Surrogate-model predictions

When PbI₂(0001) (P6₃mc) deposited on ThO₂(111) (Fm3̄m) is calculated with ML-predicted r2SCAN+rVV10, the W_sep is 0.3 J/m². We ran ML-predicted r2SCAN+rVV10 on I4/m Ti4O5(101) on Pna21 BiInO3(010) (remark: this method failed a lab check: work of separation) and found that its W_sep is 3.5 J/m². When Co₂FeAl(111) (Fm3̄m) deposited on CoGa(110) (Pm3̄m) is calculated with ML-predicted r2SCAN+rVV10, the W_sep is 3.4 J/m². When the Rh(001)/RuSi(110) interface is calculated with ML-predicted r2SCAN+rVV10 (remark: this method has passed no lab check, and failed one on pairs that react), the W_sep is 4.5 J/m². We ran ML-predicted r2SCAN+rVV10 on Nb₃Sn(110) (Pm3̄n) deposited on PbTe(110) (Fm3̄m) (remark: this method failed a lab check: work of separation) and found that its W_sep is 2.4 J/m². When MoO₂(101̄) (P2₁/c) deposited on ScPd₃(110) (Pm3̄m) is calculated with ML-predicted r2SCAN+rVV10, the W_sep is 1.9 J/m². When I-42m V3S(100) on P63/mmc Tc(10-10) is calculated with ML-predicted r2SCAN+rVV10, the W_sep is 4.4 J/m². We ran ML-predicted r2SCAN+rVV10 on I-42m V3S(110) on Cmcm VB(010) and found that its W_sep is 4.1 J/m². We ran ML-predicted r2SCAN+rVV10 on Nb₅Si₃(101) (I4/mcm) deposited on TaN(101̄0) (P6̄2m) and found that its W_sep is 4.8 J/m². We ran ML-predicted r2SCAN+rVV10 on AuSn₄(010) (Ccce) deposited on Ba₂Nb₅O₉(001) (P4/mmm) and found that its W_sep is 1 J/m². We ran ML-predicted r2SCAN+rVV10 on Cr₃Si(110) (Pm3̄n) deposited on TaB₂(101̄2) (P6/mmm) and found that its W_sep is 5.4 J/m². When Pd(100) (Fm3̄m) deposited on Ta₂Te₃(201̄) (C2/m) is calculated with ML-predicted r2SCAN+rVV10, the W_sep is 1.7 J/m². When Pm-3m RuAl(100) on P42/mnm V8N(110) is calculated with ML-predicted r2SCAN+rVV10, the W_sep is 7.2 J/m². When TaN(100) (Fm3̄m) deposited on Co₂Al₉(101) (P2₁/c) is calculated with ML-predicted r2SCAN+rVV10, the W_sep is 2.5 J/m². When TiIr₃(110) (Pm3̄m) deposited on Y₆WO₁₂(101̄1) (R3̄) is calculated with ML-predicted r2SCAN+rVV10 (remark: this method failed a lab check: work of separation), the W_sep is 2.1 J/m². When Pm-3m LuPd(110) on Fm-3m Ir2P(110) is calculated with ML-predicted r2SCAN+rVV10, the W_sep is 3.7 J/m².